Machine-learning estimates, not calculations

At the estimated HSE06 level, Te hopping via vacancies in AlN (space group P63mc) (wurtzite, on N's site, paired with a vacancy of N, charge +4) shows a migration barrier of 3.47 eV.
According to ML-r2SCAN, interstitial Mo atoms in the +4 charge state in rutile TiO2 has a migration barrier of 1.53 eV.
According to estimated r2SCAN, Hf_Ga + V_Ga complex in the +1 charge state in zinc-blende GaSb has a migration barrier of 1.91 eV.
According to ML-estimated r2SCAN, Sb interstitial [+5] in HfSiO4 (space group I41/amd) (zircon-type) has a hopping barrier for long-range diffusion of 1.9 eV.